Values estimated by a neural network for real and hypothetical materials.

When a-Hf₀.₇₇Ti₀.₁₁Mg₀.₁Si₀.₀₂Ox is calculated with ML-r²SCAN+rVV10 (remark: a learned potential made the glass), the Young's modulus is 144 GPa. We ran ML-r²SCAN with HSE06 band edges on ScIr/SiGe(110) (remark: this method failed a lab check) and found that its electron barrier is 0.50 eV. We ran ML-DFT (r2SCAN) on the (001) face of Rh₃Mn (space group No. 139) and found that its surface energy is 2.39 J/m². When S on In's site in KInS2 (space group R-3m) (in the growth that favours it most) is calculated with ML-r²SCAN+rVV10 with HSE06 band edges (remark: further charges may be stable), the formation energy with Fermi level in mid gap is 2.07 eV. We ran ML-DFT (r2SCAN) on the (001) surface of La3Zr9AsSe4 (space group Immm) and found that its work function is 2.45 eV. When amorphous silicon aluminum oxynitride (Si₀.₇₆Al₀.₂₄O₀.₉₄N₀.₆₂₇) is calculated with ML-DFT (r2SCAN) (remark: a learned potential made the glass), the formation energy is -2.12 eV/atom. We ran ML-hybrid DFT (HSE06) on the (100) face of InBiNa₂S₄ (space group No. 10) (from the bulk band edges) and found that its ionization potential is 5.65 eV. When the interface between La(001) and Sr-terminated orthorhombic perovskite-structured SrHfO₃(010) is calculated with ML-r²SCAN+rVV10 with HSE06 band edges, the electron barrier is 0.99 eV. We ran ML-DFT (PBEsol) on Li3Y5W12As16 (space group P1) and found that its shear modulus is 65 GPa. When LiCrSi2O6 (space group P21) is calculated with ML-hybrid DFT (HSE06), the estimated band gap is 4.95 eV. We ran ML-r²SCAN+rVV10 on the (101̄2) face of Cu₅Sc (space group No. 191) and found that its surface energy is 1.88 J/m². We ran ML-DFT (r2SCAN) on In₄MgCaS₈ (space group No. 160) (300 K) and found that its isotopically pure lattice thermal conductivity is 2.24 W/(m K). We ran ML-r²SCAN+rVV10 on chalcopyrite AlLiTe₂ (remark: without LO-TO splitting) and found that its top optical phonon is 361 cm⁻¹. When a-(ZrO2)0.451(SiO2)0.286(La2O3)0.099(HfO2)0.165 is calculated with ML-r²SCAN+rVV10 (remark: a learned potential made the glass), the Young's modulus is 105 GPa. When Immm Rb2PtS2(001) on Fm-3m SrCl2(111), fit 3 is calculated with ML-r²SCAN+rVV10 with HSE06 band edges, the valence offset (film less substrate) is 5.52 eV. We ran ML-r²SCAN+rVV10 on P-3m1 Hf2N2S(0001) on P42/mcm AgTaF6(102) (remark: this method failed a lab check) and found that its work of separation is 1.08 J/m².